Calculated results with some random noise added

Crystal	Space group	Case	Functional	Complex binding energy, Sc_Hf(-1) + Ti_Hf(-1) → Sc_Hf–Ti_Hf(-2) [eV]
HfO2	Pca21	nearest-neighbor pair of Ti on the Hf site and Sc at a Hf site	approximate HSE06	0.02